Estimates for ideal, clean interfaces

TmTl(100)/Ru(0001) stack | surrogate r2SCAN+rVV10 | work of separation 3.82 J/m²
Ru(0001) coating on MoB2(01−12) | surrogate r2SCAN+rVV10 (remark: this method has passed no lab check, and failed one on pairs that react) | work of separation 4.31 J/m²
SnNb2O6(100)/Mg2GeO4(111) stack | surrogate r2SCAN+rVV10 | work of separation 1.65 J/m²
Ta4N5(100)/BaHCl(001) stack | surrogate r2SCAN+rVV10 (remark: this method failed a lab check: work of separation) | work of separation 0.69 J/m²